compound  space group  system  functional  remark  result
GaMgF5  C2221  Dy_{Mg}, defect formation energy minimized over growth conditions  ML-r2SCAN with HSE06 band edges  further charges may be stable  formation energy with Fermi level at valence band top (charge 0) 2.7 eV
amorphous Ga0.48Te0.2Ag0.17Ge0.15  -  -  ML-r2SCAN+rVV10  a learned potential made the glass  mean coordination 5
Ga3Zn4Sr2Ge  P-4m2  -  ML-DFT-r2SCAN  -  permittivity at 633 nm (ε2) 16
Rh7Os3Ni11La21  Pmmm  -  ML-DFT-r2SCAN  -  interband ε2 (0.75 eV) 40
DyTb3LiK3S8  R-3m  -  ML-r2SCAN+rVV10  -  vibrational free energy (50 K) 32 meV/atom
Y2PdPt3Ga4  P-4m2  -  ML-DFT-r2SCAN  -  states at Fermi level 0.54 per eV per atom
AgTlCa2NaRbCl8  Pm  -  ML-r2SCAN+rVV10  -  predicted least direct gap 4.1 eV
Ir4Sn4Nb2Zr7  I4/mmm  -  ML-DFT-r2SCAN  -  net moment 0.00 μB/atom
CdRhYb4  F-43m  -  ML-DFT-r2SCAN  -  mean sound speed 1.7 km/s
Ga6YLa  P-6m2  -  ML-DFT-r2SCAN  -  interband ε2 (1 eV) 47
SrMgSbMoF15  P-1  -  ML-r2SCAN+rVV10  -  cohesive energy with spin-orbit coupling 4.4 eV/atom
Ti2AuO  P21/m  -  ML-DFT-r2SCAN  -  resistivity times mean free path along best axis 11 ×10⁻¹⁶ Ω m²